ML-DFT-r2SCAN gives In2SeS (#160) (remark: without LO-TO splitting) a highest zone-center phonon frequency of 275 cm-1.
ML-DFT-r2SCAN predicts that Ca3Si7Ni11Ru14 (#11) (remark: without LO-TO splitting) has a highest zone-center phonon frequency of 422 cm-1.
ML-DFT-r2SCAN gives BaLa2RuO7 (#2) (remark: without LO-TO splitting) a highest zone-center phonon frequency of 729 cm-1.
ML-DFT-r2SCAN gives HgCaHf2S6 (#44) (remark: without LO-TO splitting) a highest zone-center phonon frequency of 376 cm-1.
ML-r2SCAN+rVV10 predicts that CsAgTe3 (#15) (remark: without LO-TO splitting) has a highest zone-center phonon frequency of 165 cm-1.
ML-r2SCAN+rVV10 predicts that SrNiPb2Cl2F6 (#7) (remark: without LO-TO splitting) has a highest zone-center phonon frequency of 454 cm-1.
ML-r2SCAN+rVV10 gives CuAl2PS2 (#119) (remark: without LO-TO splitting) a highest zone-center phonon frequency of 500 cm-1.
ML-DFT-r2SCAN predicts that RbBaNbO4 (#19) (remark: without LO-TO splitting) has a highest zone-center phonon frequency of 842 cm-1.